Machine-learned estimates follow: all values approximate what the named method would give, and none is a calculation or measurement. Some random noise has been added.

For a pair made of a substitutional bismuth impurity at the oxygen site and the molybdenum interstitial in monoclinic HfO₂ (P2₁/c), the Eb (neutral defects, positive if bound) at the surrogate DFT-HSE06 level of theory is 3.0 eV.
Q: What is the surrogate DFT-HSE06 binding energy (positive if they attract) (between neutral defects) for a defect pair of substitutional O and a Mn interstitial in α-Ge? A: 2.70 eV.
Next is the nearest-neighbour configuration of a single zinc adatom and a single scandium adatom in single-layer MoTe₂, where surrogate DFT-HSE06 puts the binding energy (neutral pair relative to its separate neutral parts, positive if bound) at 1.78 eV.
The surrogate DFT-HSE06 value of the binding energy of the complex (neutral defects, > 0 is attractive) for the complex formed by a W dopant on a Zn site and N in an interstitial position in cubic ZnS is 5.42 eV.
For a system consisting of the C_N–Mn_B complex in zinc blende BN, the surrogate DFT-HSE06 Eb (isolated defects minus complex) for neutral pair from neutral constituents is about 2.0 eV.
Entry for C on O's site next to interstitial Mo in Cu2O (Pn-3m): surrogate DFT-HSE06 binding energy of the complex (> 0 is attractive) for neutral defects = 2.5 eV.
Question: For a pair made of a vacancy on the Mo sublattice and a C interstitial defect in 2H-MoS₂, what is the binding energy (positive if they attract) (between neutral defects) in surrogate DFT-HSE06? Answer: 2.7 eV.
The surrogate DFT-HSE06 value of the capture energy (drop in energy on adding one neutral interstitial to the neutral cluster) for tantalum at an interstitial site bound to a vacancy decorated with two N on adjacent substitutional sites in diamond cubic elemental silicon is about 2.44 eV.
What does surrogate DFT-HSE06 give for the vacancy-dopant cluster binding energy (amount by which the neutral cluster lies below all its isolated neutral parts) of a vacancy whose nearest neighbours include two S and one In in germanium? 5.3 eV.
If surrogate DFT-HSE06 is used for the complex formed when an interstitial palladium atom joins a vacancy with four Zn on neighbouring lattice sites in α-Ge, the resulting attachment energy (one extra neutral interstitial joining a neutral cluster, positive if bound) is about 1.8 eV.
The surrogate DFT-r2SCAN functional places the segregation energy per dopant atom for an interstitial chromium atom where TiC meets Si(111) (remark: an idealized interface) at -2.25 eV.
System: the Ag(001)/tetragonal zirconia-type ZrO₂(001) boundary decorated with 7.7e14 atoms/cm² of fluorine (remark: not checked against measurements); functional: surrogate DFT-r2SCAN; interfacial work of separation (both surfaces relaxed, impurity retained by the one that binds it more strongly): 1.2 J m⁻².
